Machine-learning estimates, not calculations

1. theta-Al2O3, Br_O-C_O pair: estimated HSE06 energy gain upon Br_O(+1) + C_O(-2) → Br_O–C_O(-1) 2.03 eV
2. 4H-SiC, Sc_Si-N_i pair: surrogate HSE06 binding energy (positive if they attract) (Sc_Si(0) + N_i(+1) → Sc_Si–N_i(+1)) 1.35 eV
3. SiGe, ordered as zinc blende (the real alloy is random), complex of substitutional S on the Ge sublattice and a Sn_Ge substitution: estimated HSE06 (remark: shallow levels aren't counted) energy of the +1/0 transition above the valence band top 0.7 eV
4. monoclinic hafnia, defect pair of vanadium at an interstitial site and Mo incorporated on the Hf sublattice: estimated HSE06 binding energy (positive if they attract) (Mo_Hf(+1) + vanadium_i(+2) → Mo_Hf–vanadium_i(+3)) -0.11 eV